crystal & theory & remark & density [g/cm³] \\
\hline
amorphous Bi44Sn29Zn27 oxide & ML-r2SCAN+rVV10 & a learned potential made the glass & 7.43 \\